Values estimated by a neural network for possibly hypothetical materials (not calculations).

crystal  functional  remark  static dielectric constant
Ge28In10Se31Te31 glass  ML-DFT (r2SCAN)  a learned potential made the glass  19.8